These calculated values have been blurred a little, so none is exact

{"formula": "HfZrO4", "sg": "Pc", "case": "nearest-neighbor pair of an O_i interstitial and an O interstitial, an ordered alloy", "xc": "approximate HSE06", "binding energy of the neutral pair [eV]": 0.47}
{"formula": "monoclinic HfO2", "case": "1NN complex of the Zr_Hf substitutional defect with a single Ca atom replacing Hf", "xc": "approximate HSE06", "remark": "the host may rearrange around Ca_Hf–Zr_Hf(0); the host may rearrange around Ca_Hf(0)", "neutral-state association energy [eV]": 0.38}